Predictions of a model fitted to DFT (not simulated directly).

formula, symmetry, system, functional, E_f (close antisite pair) [eV]
Ru3P4, "C2/c, #15", "Ru_P + P_Ru antisite pair, charge: 0", ML-DFT-r2SCAN, 3.65
ScZn11Al, "C2/m, #12", "Al_Zn + Zn_Al antisite pair, charge: 0", ML-DFT-r2SCAN, -0.11
perovskite gadolinium indate, -, "In_Gd + Gd_In antisite pair, charge: 0", ML-DFT-r2SCAN, 1.40
NbPN2, "R3m, #160", "N_Nb + Nb_N antisite pair, charge: 0", ML-DFT-r2SCAN, 9.43
SrLa6Ir, "C2/c, #15", "La_Sr + Sr_La antisite pair, charge: 0", ML-DFT-r2SCAN, 0.00
Zr3BiN, Pm-3m, "Zr and Bi on each other's sites, charge: 0", ML-DFT-r2SCAN, 2.32
InNiPt2, "P4/mmm, #123", "In_Ni + Ni_In antisite pair, charge: 0", ML-DFT-r2SCAN, 0.69
ordered Zn0.5Cd0.5Te, "R3m, #160", "Cd_Zn + Zn_Cd antisite pair, charge: 0", ML-r²SCAN+rVV10, -0.07